Surrogate-model predictions

yttria [Ia-3], interstitial boron diffusion, bixbyite, q=+3 / ML-estimated HSE06 / migration barrier: 2.12 eV
4H-SiC [P63mc], N on Si's site next to Ti on Si's site / estimated HSE06 (remark: shallow levels aren't counted) / (0/-) defect level above the top of the valence band: 2.35 eV
monoclinic gallium(III) oxide, As_{Ga}–Sn_{Ga} center / ML-estimated HSE06 / complex binding energy (EF = Ev + Eg/2, energy cost of separating the pair): -0.67 eV
rocksalt magnesia, Sb_{Mg}–Sc_{Mg} center / ML-predicted HSE06 (remark: shallow levels aren't counted) / (-/2-) defect level below the bottom of the conduction band: 0.16 eV
zincblende cadmium telluride [F-43m], Be_{i}–Be_{i} center / ML-estimated HSE06 (remark: shallow levels aren't counted) / (4+/2+) defect level above the top of the valence band: 0.49 eV
zinc-blende GaP [F-43m], Ge on Ga's site next to Ti on Ga's site / ML-predicted HSE06 / complex binding energy (n-type limit, EF = Ec, energy cost of separating the pair): 0.39 eV
beta-silicon nitride [P63/m], B_{Si}–Cd_{Si} center / ML-HSE06 / complex binding energy ((B_{Si}–Cd_{Si})³⁻ from B_{Si}⁻ + Cd_{Si}²⁻, energy cost of separating the pair): -0.91 eV
tantalum mononitride [P-6m2], oxygen–vacancy pair moving on the tantalum sublattice, WC-type / estimated r²SCAN / migration barrier: 4.21 eV
cubic indium(III) oxide, Nb_{In}–Re_{In} center / ML-predicted HSE06 / complex binding energy ((Nb_{In}–Re_{In})⁵⁺ from Nb_{In}²⁺ + Re_{In}³⁺, energy cost of separating the pair): -1.75 eV
silicon-I, Ag_{Si}–Sb_{Si} center / estimated HSE06 / complex binding energy ((Ag_{Si}–Sb_{Si})⁰ from Ag_{Si}⁻ + Sb_{Si}⁺, energy cost of separating the pair): 0.76 eV
stannic oxide [P42/mnm], interstitial germanium diffusion, rutile, q=+4 / ML-predicted r²SCAN / migration barrier: 0.71 eV
alpha-quartz SiO2 [P3221], P on Si's site next to interstitial K / ML-estimated HSE06 / complex binding energy ((P_{Si}–K_{i})²⁻ from P_{Si}⁻ + K_{i}⁻, energy cost of separating the pair): 0.51 eV
aluminum nitride [P63mc], interstitial boron diffusion, wurtzite, q=+1 / ML-HSE06 / migration barrier: 1.31 eV
InGaZnO4 [P2/m], Sb on Ga's site next to Sc on In's site, an ordered alloy / ML-estimated HSE06 / complex binding energy (EF = Ev + Eg/2, energy cost of separating the pair): 0.07 eV
rutile GeO2 [P42/mnm], Si on Ge's site next to Ta on Ge's site / ML-HSE06 / complex binding energy (neutral defects, energy cost of separating the pair): 0.11 eV
h-boron nitride, Ge_{B}–Vac_{N} center / ML-HSE06 / complex binding energy ((Ge_{B}–Vac_{N})⁰ from Ge_{B}⁰ + Vac_{N}⁰, energy cost of separating the pair): 5 eV
zinc sulphide [F-43m], interstitial rhenium diffusion, zinc-blende, q=+1 / estimated r²SCAN / migration barrier: 1.21 eV
baddeleyite (zirconium dioxide), Cu_{Zr}–Y_{Zr} center / ML-HSE06 / complex binding energy ((Cu_{Zr}–Y_{Zr})⁻ from Cu_{Zr}⁰ + Y_{Zr}⁻, energy cost of separating the pair): 0.68 eV
NiSi [Pnma], W migration by the vacancy mechanism, orthorhombic, on Ni's site, paired with a vacancy of Ni / ML-estimated r²SCAN / migration barrier: 2.44 eV
germanium-I, Al_{Ge}–Au_{Ge} center / ML-predicted HSE06 / complex binding energy ((Al_{Ge}–Au_{Ge})⁰ from Al_{Ge}⁻ + Au_{Ge}⁰ + h⁺, energy cost of separating the pair): 0.63 eV
zinc-blende InP [F-43m], Te on P's site next to interstitial N / ML-predicted HSE06 / complex binding energy ((Te_{P}–N_{i})²⁺ from Te_{P}⁺ + N_{i}⁺, energy cost of separating the pair): -0.45 eV
2H-tungsten disulphide, barium replacing tungsten complexed with a vanadium interstitial defect / ML-predicted HSE06 / complex binding energy ((Ba_{W}–vanadium_{i})⁻ from Ba_{W}²⁻ + vanadium_{i}⁺, energy cost of separating the pair): 1.36 eV
wurtzite gallium(III) nitride, F_{N}–Be_{i} center / estimated HSE06 (remark: shallow levels aren't counted) / (4+/2+) defect level above the top of the valence band: 1.43 eV
zincblende gallium(III) arsenide, Ta_{Ga}–H_{i} center / ML-HSE06 / complex binding energy (neutral defects, energy cost of separating the pair): 1.42 eV
m-hafnia, Li_{Hf}–Lu_{Hf} center / surrogate HSE06 / complex binding energy ((Li_{Hf}–Lu_{Hf})⁺ from Li_{Hf}⁺ + Lu_{Hf}⁰, energy cost of separating the pair): 0.88 eV
rhombohedral LAO [R-3c], Se_{O}–Sr_{La} center / ML-estimated HSE06 (remark: shallow levels aren't counted) / (5+/3+) defect level above the top of the valence band: 0.08 eV
diamond (carbon), F_{C}–N_{C} center / ML-estimated HSE06 (remark: shallow levels aren't counted) / (-/2-) defect level above the top of the valence band: 4.84 eV
cubic scandia, As_{Sc}–Ti_{Sc} center / ML-HSE06 / complex binding energy (EF = Ev + Eg/2, energy cost of separating the pair): 0.25 eV
2H-tungsten diselenide, La_{W}–K_{i} center / ML-estimated HSE06 / complex binding energy (neutral defects, energy cost of separating the pair): 1.63 eV
α-aluminum oxide, Ta_{Al}–Ti_{Al} center / ML-estimated HSE06 / complex binding energy (neutral defects, energy cost of separating the pair): 1.16 eV
B4 zinc(II) oxide, Cu_{i}–Na_{i} center / ML-HSE06 / complex binding energy ((Cu_{i}–Na_{i})²⁺ from Cu_{i}⁺ + Na_{i}⁺, energy cost of separating the pair): -0.27 eV
niobium metal [Im-3m], boron–vacancy pair moving on the niobium sublattice, bcc / ML-r²SCAN / migration barrier: 1.06 eV